Estimated by a model fitted to DFT

Pm-3n Cr3Si(111) on P63/mmc Ta4AlC3(0001) by ML-r2SCAN+rVV10 → work of separation 5.52 J/m²
titanium disilicide (001) (Cmcm) grown on silver orthosilicate (111) by ML-r2SCAN+rVV10 (remark: this method failed a lab check: work of separation) → work of separation 2.26 J/m²
Ti-terminated pentatitanium trisilicide (10−11) (Mn5Si3 structure)/potassium(110) interface by ML-r2SCAN+rVV10 (remark: this method has passed no lab check, and failed one on pairs that react) → work of separation 0.91 J/m²
ScPd3(111) grown on tungsten mononitride (10-10) by ML-r2SCAN+rVV10 → work of separation 2.19 J/m²